ML-r²SCAN with HSE06 band edges gives NiB on AlGaSb2(001) (remark: this method failed a lab check) a Schottky barrier height for electrons of 0.45 eV.

ML-r²SCAN+rVV10 gives amorphous Si72Ti28 oxynitride with 32% N (remark: a learned potential made the glass) an energy of formation of -2.36 eV per atom.